Estimates, from a fitted model

Hg₀.₉₇Zn₀.₀₃O has an ML-estimated band gap E_g of 2.17 electron volts at room temperature.
NaCu₂SbS₄ has an ML-estimated direct gap of 1.50 electron volts at room temperature.
Sr₃YbB₃O₉ has an ML-estimated static dielectric constant ε(0) of 17 at room temperature.
orthorhombic NCl₃ (Cmmm, #65) has an ML-estimated ΔH_f of 0.10 eV/at. at room temperature.
Rb₃MnBr₅ has an ML-estimated index n of 1.65 at room temperature.
Rb₂NaCo(CN)₆ has an ML-estimated highest phonon frequency of 2251 cm^-1 at room temperature.
hexagonal YbZnPb (P6₃/mmc, #194) has an ML-estimated lattice constant c of 8.67 ångströms at room temperature.
Cs5Eu5Dy3Se9S4 has an ML-estimated nanoindentation hardness of 2.03 GPa at room temperature.